Machine-learning estimates, not calculations

ScAs (100) [Fm-3m] with a TaC (100) [Fm-3m] overlayer / surrogate r2SCAN+rVV10 / work of separation: 1.11 J/m²
Ca2Pt3O8 (0001) [R-3m] with a Cs2GeF6 (111) [Fm-3m] overlayer / surrogate r2SCAN+rVV10 / work of separation: 0.91 J/m²
F-43m BN(110) on P63/mmc Sc2O2S(0001) / surrogate r2SCAN+rVV10 / work of separation: 0.8 J/m²
Li2Se (111) [Fm-3m] with a MgO2H2 (0001) [P-3m1] overlayer / surrogate r2SCAN+rVV10 / work of separation: 0.42 J/m²
CoAl (110) in contact with La2O3 (0001) / surrogate r2SCAN+rVV10 (remark: this method failed a lab check: a work of adhesion's change between two substrates) / work of separation: 1.05 J/m²
Au (100) [Fm-3m] with a PtCoO2 (01-12) [R-3m] overlayer / surrogate r2SCAN+rVV10 / work of separation: 1.74 J/m²
TiGe2 (111) [Fddd] with a TiSi (001) [Pnma] overlayer / surrogate r2SCAN+rVV10 / work of separation: 2.22 J/m²
Fe (110) in contact with Mo-terminated MoB2 (0001) / surrogate r2SCAN+rVV10 (remark: this method has passed no lab check, and failed one on pairs that react) / work of separation: 5.14 J/m²
GaP (100) [F-43m] with a ZrTe (10-10) [P-6m2] overlayer / surrogate r2SCAN+rVV10 (remark: this method failed a lab check: work of separation) / work of separation: 0.65 J/m²
Fd-3m YIr2(100) on P-62m Pd2Si(10-10) / surrogate r2SCAN+rVV10 / work of separation: 3.47 J/m²
HoHg (111) [Pm-3m] with a NbAs (101) [I4_1md] overlayer / surrogate r2SCAN+rVV10 / work of separation: 2.74 J/m²
TiPtGe (100) [F-43m] with an YIr2 (100) [Fd-3m] overlayer / surrogate r2SCAN+rVV10 (remark: this method failed a lab check: work of separation) / work of separation: 3.5 J/m²
CuInO2 (01-12) [R-3m] with a LaB6 (111) [Pm-3m] overlayer / surrogate r2SCAN+rVV10 (remark: this method failed a lab check: work of separation) / work of separation: 1.18 J/m²
IrO2 (110) [P4_2/mnm] with a HfRu (110) [Pm-3m] overlayer / surrogate r2SCAN+rVV10 / work of separation: 4.58 J/m²
Im-3m Nb(100) on P21/m Ta2Se3(10-1) / surrogate r2SCAN+rVV10 / work of separation: 2.35 J/m²
Mo (111) [Im-3m] with a HoTl (111) [Pm-3m] overlayer / surrogate r2SCAN+rVV10 / work of separation: 3.3 J/m²
I4/mcm Ta5Si3(110) on Fm-3m InTe(110) / surrogate r2SCAN+rVV10 / work of separation: 2.35 J/m²
NaN3 (01-12) [R-3m] with a Rh (100) [Fm-3m] overlayer / surrogate r2SCAN+rVV10 (remark: this method failed a lab check: work of separation) / work of separation: 0.91 J/m²
Fdd2 PtF4(100) on C2/c Nb2O5(100) / surrogate r2SCAN+rVV10 / work of separation: 1.21 J/m²
Ba2TiO4 (001) [P2_1/c] with an Ag3Sn (100) [Pmmn] overlayer / surrogate r2SCAN+rVV10 (remark: this method failed a lab check: work of separation) / work of separation: 0.68 J/m²
ZrTe (11-20) [P-6m2] with a Ca (100) [Fm-3m] overlayer / surrogate r2SCAN+rVV10 / work of separation: 1.35 J/m²
Y (0001) in contact with α-silicon nitride-structured Si3N4 (10−10) / surrogate r2SCAN+rVV10 (remark: this method failed its lab check) / work of separation: 3.57 J/m²
TaP (103) [I4_1md] with an YAg (110) [Pm-3m] overlayer / surrogate r2SCAN+rVV10 / work of separation: 2.5 J/m²
Rb2Se3 (110) [Cmc2_1] with an YCuS2 (001) [Pnma] overlayer / surrogate r2SCAN+rVV10 / work of separation: 0.4 J/m²